Machine-learning estimates, not calculations

α-aluminum oxide, complex formed by Ca replacing Al and interstitial Be by ML-estimated hybrid DFT (HSE06) (remark: shallow levels aren't counted) -> charge-state transition level (+/-) referenced to the VBM 6.35 eV
3C-silicon carbide, diffusion of interstitial Re, neutral by ML-DFT (r2SCAN) -> migration barrier 1.77 eV
zincblende SiGe (F-43m), complex formed by interstitial Cr and interstitial Na, chemically ordered alloy by ML-predicted hybrid DFT (HSE06) (remark: shallow levels aren't counted) -> charge-state transition level (+/0) referenced to the VBM 1.1 eV
polar orthorhombic hafnia, migration of the P_O–V_O pair, +1 charge state by ML-predicted hybrid DFT (HSE06) -> migration barrier 1.7 eV
GaN (gallium nitride), complex formed by Ti replacing Ga and interstitial H by ML-hybrid DFT (HSE06) (remark: shallow levels aren't counted) -> charge-state transition level (2+/0) under the CBM 1.15 eV
GaAs (gallium arsenide), complex formed by interstitial C and interstitial H by estimated hybrid DFT (HSE06) -> association energy (neutral defects, energy released on pairing) 2.15 eV
GaSb (gallium antimonide), diffusion of interstitial Zr, neutral by ML-predicted DFT (r2SCAN) -> migration barrier 1.36 eV
AlN (aluminum nitride), complex formed by Sr replacing Al and interstitial O by ML-predicted hybrid DFT (HSE06) (remark: shallow levels aren't counted) -> charge-state transition level (+/0) referenced to the VBM 0.9 eV